Neural-network predictions (not first-principles results):

Calculations on the interface of indium phosphide with InAs0.9375Sb0.0625, pseudomorphic on In0.3125Al0.6875As0.4375Sb0.5625(001) with ML-HSE06 + spin-orbit coupling (remark: this method failed a lab check) yield a hole barrier from the first layer into the second of -0.38 eV.
With ML-r2SCAN with HSE06 band edges, we obtain for the gallium antimonide (100)/YRh5 interface (remark: this method failed a lab check) an electron barrier of 0.35 eV.
Calculations on Al3Si33BC36 (space group Cm, No. 8) with ML-r2SCAN yield a bulk modulus of 225 GPa.
Calculations on a platinum (001)/barium fluoride (111) stack with ML-r2SCAN+rVV10 (remark: this method failed a lab check) yield a work of separation of 0.61 J/m².
With ML-HSE06 + spin-orbit coupling, we obtain for the interface of In0.4375Ga0.5625As0.5625P0.4375 with Al0.4375Ga0.5625As, pseudomorphic on InP(001) (remark: this method failed a lab check) an electron barrier from the first layer into the second of 0.42 eV.
Calculations on the Zn3Sc2N4 (0001) surface (space group R-3m, No. 166) (from the bulk band edges) with ML-HSE06 yield an ionization potential of 4.28 eV.
Calculations on the Rb3BaMg2V3Se12 (10-3) surface (space group P-1, No. 2) with ML-r2SCAN+rVV10 yield a surface energy of 0.31 J/m2.
With ML-r2SCAN, we obtain for KLa5Sb2Cl10 (space group P21/c, No. 14) an electronic permittivity by r2SCAN of 5.28.
With ML-HSE06 + spin-orbit coupling, we obtain for the interface of aluminum antimonide with Hg0.0625Cd0.9375S, pseudomorphic on InP(001) (remark: this method failed a lab check) an electron barrier from the first layer into the second of -0.98 eV.
With ML-r2SCAN, we obtain for Ni on InAlAs2(110) an interface energy of 0.77 J/m².
Calculations on the interface of AlAs0.4375Sb0.5625 with GaAs0.3125Sb0.6875, pseudomorphic on InAs(001) with ML-HSE06 + spin-orbit coupling (remark: this method failed a lab check) yield a hole barrier from the first layer into the second of -0.53 eV.
Calculations on Zr2HfC3 (space group Cmc21) with ML-r2SCAN yield a resistivity at 300 K of 20.2 μΩ cm.
Calculations on melt-quenched amorphous La2O3-SiO2-Y2O3 (31.7 mol% La2O3 and 12.2 mol% Y2O3, balance SiO2) with an ML model of a learned potential yield a density of 4.82 g/cm³.
With ML-r2SCAN+U+rVV10, we obtain for the TiV3NO10 (10-14) surface (space group R-3c, No. 167) an ionization potential of 7.58 eV.
With ML-r2SCAN+rVV10, we obtain for a nickel monoaluminide (110)/iridium oxide (101) stack (remark: this method failed a lab check) a work of separation of 3.06 J/m².
Calculations on the BaAgZnO3 (11-2) surface (space group Cm, No. 8) with ML-r2SCAN yield a surface energy of 0.73 J/m2.
Calculations on the interface of strontium stannate with Ba0.5Sr0.5HfO3, pseudomorphic on LaInO3(001) with an ML model of a dielectric-dependent hybrid + spin-orbit coupling (remark: this method failed a lab check) yield a hole barrier from the first layer into the second of -0.12 eV.
With ML-r2SCAN+rVV10, we obtain for Tl(0001) on CaF2(110) (fluorite structure) (remark: this method failed a lab check) a work of separation of 0.36 J/m².
Calculations on the Lu3Pt–amorphous alumina interface, interfacial oxygen 7 nm⁻² with ML-r2SCAN (remark: a learned potential made the glass; this method failed a lab check) yield an effective work function of 3.29 eV.
Calculations on the Al4Mo2O9 (01-12) surface (space group P-3c1, No. 165) (from the bulk band edges) with ML-HSE06 yield an ionization potential of 5.59 eV.
Calculations on RaErBr5 (space group C2/c, No. 15) with ML-HSE06 (remark: 4f levels left out) yield a predicted band gap of 4.82 eV.
With ML-r2SCAN+rVV10, we obtain for BaSbP2 (space group C2/m, No. 12) a plasma frequency of 0.79 eV.
Calculations on the zinc telluride (001)/α-FeSi2 interface with ML-r2SCAN yield an interface energy of 1.83 J/m².
With ML-r2SCAN+rVV10, we obtain for Ca2Ni2Sb2N (space group I4/mmm, No. 139) a bulk modulus of 80 GPa.